Estimated by a model fitted to DFT

wurtzite AlN [P63mc], Se substituting for N beside substitutional Fe on the Al sublattice
functional: ML-estimated HSE06
neutral complex dissociation energy: 3.15 eV

θ-Al2O3, Si_Al-C_i pair
functional: ML-HSE06
binding energy (positive if they attract) (Si_Al(+1) + C_i(-2) → Si_Al–C_i(-1)): 1.89 eV

zinc-blende BAs, S_As-V_B complex
functional: estimated HSE06
fixed-charge binding energy for S_As(+1) + v_B(-2) → S_As–v_B(-1): 2.26 eV

zinc-blende CdTe, complex of a hydrogen atom at an interstitial site and an extra, interstitial manganese atom
functional: surrogate HSE06
Fermi-level-dependent binding energy at the conduction band's bottom: 0.8 eV

SiC [P63mc], Zn migration by the vacancy mechanism, 4H, on C's site, paired with a vacancy of C, charge 0
functional: ML-predicted r2SCAN
long-range migration barrier: 4.62 eV

wurtzite GaN, nearest-neighbor pair of titanium replacing a gallium atom and sodium at a gallium site
functional: ML-HSE06
remark: shallow levels aren't counted
transition level above valence band (+1/0): 0.21 eV

β-Ga2O3 [C2/m], one O atom in an interstitial position next to one Lu atom in place of a host Ga atom
functional: ML-predicted HSE06
E_B (neutral): 0.42 eV

Hf0.5Zr0.5O2 in hafnia's polar orthorhombic form, with Hf and Zr in alternate (001) planes, Ba_Hf substitution next to a Fe_i interstitial
functional: ML-predicted HSE06
remark: shallow levels aren't counted
location of ε(-1/-2) above the valence band edge: 3.96 eV

cubic BN, Mg_B substitutional defect directly beside Cr at an interstitial site
functional: ML-estimated HSE06
fixed-charge binding energy for Mg_B(-1) + Cr_i(+2) → Mg_B–Cr_i(+1): 2.48 eV

HfSiO4 [I41/amd], P at a site normally held by Si as a nearest neighbour of a single Mo atom replacing Hf
functional: ML-estimated HSE06
binding energy (positive if they attract) (Mo_Hf(+2) + P_Si(+1) → Mo_Hf–P_Si(+3)): -0.71 eV

A-lanthanum(III) oxide, vanadium in an interstitial position neighboring a F substitutional on O
functional: ML-estimated HSE06
binding energy Eb for F(O)^{•} + vanadium(i)^{×} ⇌ (F(O)–vanadium(i))^{•} (> 0 is attractive): 0.09 eV

molybdenite (MoS2) [P63/mmc], Ti occupying one Mo site and a single B atom replacing Mo side by side
functional: ML-predicted HSE06
fixed-charge binding energy for B_Mo(0) + Ti_Mo(0) → B_Mo–Ti_Mo(0): 0.56 eV

sinoite (Si2N2O), complex of Ca at a Si site and a P atom occupying a N site
functional: ML-predicted HSE06
binding energy of the pair in charge state -1: 1.35 eV

rock-salt TaC, Fe substituting Ta and migrating via a Ta vacancy
functional: surrogate r2SCAN
migration barrier: 4.44 eV

beta-Si3N4, Sn on the Si sublattice immediately neighbouring the Ti-on-Si substitution
functional: ML-predicted HSE06
remark: shallow levels aren't counted
thermodynamic charge transition level (-1/-2) from the valence band: 4.51 eV

monoclinic ZrO2 [P21/c], Sc_Zr-Ni_i pair
functional: estimated HSE06
binding energy with the Fermi level at the conduction band's bottom: 0.05 eV

SiGe, ordered as zinc blende (the real alloy is random), 1NN complex of the Na interstitial with the N interstitial
functional: surrogate HSE06
Fermi-level-dependent binding energy at the valence band's top: 0.26 eV

diamond cubic Si, one Cr atom in an interstitial position paired with a single Co interstitial at nearest-neighbour distance
functional: ML-HSE06
remark: shallow levels aren't counted
E(+1/0) − E_VBM: 1.14 eV

LiTaO3, diffusing Bi interstitials in charge state +3, rhombohedral
functional: ML-estimated r2SCAN
kinetic barrier to long-range diffusion: 2.14 eV

InGaAs2 [P-4m2], Si migration by the interstitial mechanism, ordered zinc-blende, charge 0
functional: ML-predicted r2SCAN
migration barrier: 0.54 eV

α-quartz SiO2, Na_Si substitution next to Zn on the Si site
functional: surrogate HSE06
binding energy (attraction positive) for Na_Si(-3) + Zn_Si(-2) → Na_Si–Zn_Si(-5): -2.8 eV

GeO2, Sb_int carrying total charge -1, α-quartz
functional: ML-predicted r2SCAN
migration enthalpy: 1.11 eV

ZnTe [F-43m], interstitial W with charge 0, zinc-blende
functional: surrogate HSE06
migration barrier: 1.15 eV

wurtzite BeO [P63mc], beryllium vacancy beside carbon substituting for oxygen
functional: ML-predicted HSE06
complex binding energy for total charge -4: -1.92 eV